Machine-learning estimates for known or invented materials.

Calculations on the Ga0.625In0.375P/GaP0.125As0.875 heterojunction on GaAs(001) with ML-HSE06 + spin-orbit coupling (remark: this method failed a lab check) yield a CBM of GaAs0.875P0.125 relative to In0.375Ga0.625P of -0.16 eV.
With ML-HSE06 + spin-orbit coupling, we obtain for In0.875Al0.125P/Al0.5Ga0.5As0.125Sb0.875 on InP0.9375Sb0.0625(001) (remark: this method failed a lab check) a CBM of Al0.5Ga0.5As0.125Sb0.875 relative to In0.875Al0.125P of 0.56 eV.